Source of all values: a machine-learned model estimating the named method's output, not calculations or measurements. Some random noise has been added.

For a system consisting of the Re(0001)/Pb-terminated PbTiO₃(100) (tetragonal perovskite type) stack with N at a dose of 6.1e14 cm^-2 between the layers (remark: this method failed a lab check: a work of adhesion's change between two substrates), the ML-r²SCAN+rVV10 interfacial work of separation is about 0.7 J/m^2.
According to ML-r²SCAN+rVV10, the film-substrate work of separation (including relaxation, with the impurity remaining on the surface where it is more stable) for an overlayer of Pt(111) on GeO₂(110) (rutile structure) with 2.8e14 atoms/cm² of S at the buried interface (remark: this method failed a lab check: a work of adhesion's change between two substrates) equals 0.8 J/m^2.
[ML-r²SCAN+rVV10] The work of separation for the Ag(111)/LaInO₃(010) (orthorhombic perovskite type) interface with a sheet density of 1.1e15 F atoms per cm² (remark: this method failed a lab check: a work of adhesion's change between two substrates) is about 2.2 J/m^2.
The table lists the ML-r²SCAN+rVV10 relaxed film-substrate work of separation for the interface between Pd(001) and ZrO₂(110) (polar orthorhombic hafnia structure) containing 0.88 ML of C (remark: this method failed a lab check: a work of adhesion's change between two substrates) as about 1.2 J/m^2.
Note on VB(101) (CrB type) covered first with 3/4 ML of N and then with La(111) (remark: this method has passed no lab check, and failed one on pairs that react): relaxed separation energy per unit area with ML-r²SCAN+rVV10 is about 2.49 J/m^2.
The table lists the ML-r²SCAN+rVV10 work of separation after relaxation for the Cu(001)/HfO₂(1̄11) (baddeleyite structure) boundary decorated with 5.7e14 atoms/cm² of S (remark: this method failed a lab check: a work of adhesion's change between two substrates) as 0.39 J/m^2.
ML-r²SCAN+rVV10 | an interface holding 0.43 ML of H between CoAl(110) and TaN(112̄0) (ε-TaN structure) (remark: this method has passed no lab check, and failed one on pairs that react) | relaxed work of separation (impurity left on the energetically preferred surface) | 1.16 J/m^2
Within the ML-r²SCAN+rVV10 approximation, the work of separation for Ni(001) on ZrO₂(100) (polar orthorhombic hafnia structure) with H at an areal density of 13.6 nm^-2 where the two meet (remark: this method failed a lab check: a work of adhesion's change between two substrates) takes the value about 0.76 J/m^2.
The table lists the ML-r²SCAN+rVV10 interfacial work of separation (both surfaces relaxed, impurity retained by the one that binds it more strongly) for an interface holding an amount of B equivalent to 1/3 ML between Os(0001) and TaN(101̄1) (ε-TaN structure) (remark: this method has passed no lab check, and failed one on pairs that react) as 3.94 J/m^2.
The ML-r2SCAN result for the relaxed interfacial work of separation of Tl(0001) on B-terminated W₂B(001) (CuAl2 type) with 0.92 ML of C trapped beneath the film (remark: not checked against measurements) is 0.6 J/m^2.
